# Surrogate-model predictions for known or invented materials (not first-principles results)

| Crystal | Symmetry | System | Theory | Remark | Result |
|---|---|---|---|---|---|
| amorphous Y53Si38Sc9 oxynitride with 37% N | - | - | ML-DFT-HSE06 | a learned potential made the glass | estimated gap with tail states 4.06 eV |
| ScAs contact on GaAs (001) | - | - | ML-DFT-r2SCAN | - | interface energy 0.99 J/m² |
| monoclinic AgSCN | - | - | ML-DFT-r2SCAN | without LO-TO splitting | highest zone-center phonon 2177 cm⁻¹ |
| KNp4O12 | Fmmm | - | ML-DFT-r2SCAN | - | formation energy -2.95 eV per atom |
| Rb₃Cd₂InAg₂S₆ | Cmmm | - | ML-DFT-r2SCAN | - | electron effective mass 0.31 electron masses |
| amorphous Co₈₄Si₉Ta₇ | - | - | ML-DFT-r2SCAN | a learned potential made the glass | formation energy 0.01 eV/atom |
| TlLaMgBr₆ | P3̄1c | - | ML-r2SCAN+rVV10 | - | hole mass 0.92 m_e |
| TeAs5AuSe9 | P-1 | As and Te on each other's sites, charge: 0 | ML-r2SCAN+rVV10 | - | energy to exchange two nearby atoms 0.16 eV |
| CsZr₂(PO₄)₃ | R3̄c | at 300 K | ML-DFT-r2SCAN | - | isotopically pure lattice thermal conductivity 1.77 W/(m K) |
| Ba2SiTe2S2 | P21/m | (001) surface, from the bulk band edges | ML-r2SCAN+rVV10 | - | ionization energy 3.71 eV |
| Ca₈Cd₃Cu₁₆Ge₁₂Au | P6₃mc | - | ML-DFT-r2SCAN | - | plasma frequency 3.40 eV |
| TlAlP₂ | I4̄2d | La replacing Tl (La_Tl) | an ML model of the study of a defect (r2SCAN, against HSE06's band edges, with one trapped carrier's self-interaction removed) | further charges may be stable | defect's formation energy in mid-gap, under the growth that favours it 2.00 eV |
| CsMnIn₂Br₅ | I4/mcm | - | ML-r2SCAN+U+rVV10 | - | hole mass 1.15 m_e |
| Sr₃Al₆I₈Cl₁₆ | P2/c | - | ML-r2SCAN+rVV10 | - | electron effective mass 0.65 electron masses |
| CdZnTe₂ (001) [zincblende (100)] on top of ZnTiO₃ (101̄4) | - | - | ML-r2SCAN+rVV10 with HSE06 band edges | - | valence offset (film less substrate) 3.40 eV |
| stack with a mixed oxide of actinium (75%) and gadolinium (25%) between amorphous SiO₂ and amorphous HfO₂ | - | - | ML-DFT-r2SCAN | a learned potential made the glass; this method failed a lab check; the HfO2 is largely crystalline | threshold shift -0.579 V |
| amorphous Al31B30Zr21Mg18 oxynitride with 5% N | - | - | ML-r2SCAN+rVV10 | a learned potential made the glass | Young's modulus 111 GPa |
| Bi₂(SO₃)₃ | P2₁/c | Cl replacing O (Cl_O) | ML-r2SCAN with HSE06 band edges | further charges may be stable | transition level above valence band (+1/0) 2.39 eV |
| BaCo3(P2O7)2 | P21/c | - | ML-DFT-HSE06 | - | estimated band gap 4.75 eV |
| film of TaIr₃ (110) on RbYS₂ (101̄4) | - | - | ML-r2SCAN+rVV10 with HSE06 band edges | this method failed a lab check | electron barrier 0.82 eV |
| Mn₅VZnS₁₀ | P4mm | - | ML-DFT-r2SCAN | - | formation energy -0.92 eV per atom |
| NbMoSn₂ | I4/mmm | neutral Mo vacancy defect (Vac_Mo), Mo-rich | ML-DFT-r2SCAN | - | formation energy 0.36 eV |
| ThSn₂B₄Se₁₀ | Pmn2₁ | - | ML-DFT-r2SCAN | - | electronic permittivity 8.5 |
| NbSn₂ contact on GaAs (001) | - | - | ML-DFT-r2SCAN | - | interface energy 0.87 J/m² |